Estimated by a model fitted to DFT

| crystal | space group | system | method | remark | result |
|---|---|---|---|---|---|
| 4H-SiC | P63mc | Se on C's site next to interstitial F | estimated HSE06 | shallow levels aren't counted | depth of the 0/-1 level below the CBM 0.17 eV |
| alpha-quartz SiO2 | P3221 | Na occupying one Si site next to one K atom in an interstitial position | estimated HSE06 | shallow levels aren't counted | transition level below conduction band (-1/-2) 3.97 eV |
| α-Al2O3 | - | single Ni interstitial paired with one P atom in place of a host O atom at nearest-neighbour distance | ML-HSE06 | shallow levels aren't counted | ε(+4/+3) measured down from the conduction band edge 7.09 eV |
| wurtzite GaN | P63mc | substitutional Ge on the Ga sublattice next to interstitial Ni | surrogate HSE06 | shallow levels aren't counted | CBM-referenced depth of ε(+2/+1) 1.97 eV |
| bulk 2H-WS2 | - | B_W-H_i pair | surrogate HSE06 | shallow levels aren't counted | charge transition level (0/-1) below the conduction band minimum 1.46 eV |
| HfZrO4 | Pc | Be-on-Zr substitution and the Hf_i defect side by side, an ordered alloy | ML-HSE06 | shallow levels aren't counted | ε(-1/-2) measured down from the conduction band edge 0.54 eV |
| bixbyite In2O3 | Ia-3 | Hf_In-La_In complex | ML-HSE06 | shallow levels aren't counted | CBM-referenced depth of ε(+2/+1) 2.48 eV |
| monoclinic ZrO2 | P21/c | As on O's site next to Mg on Zr's site | ML-HSE06 | shallow levels aren't counted | charge transition level (-1/-3) below the conduction band minimum 2.08 eV |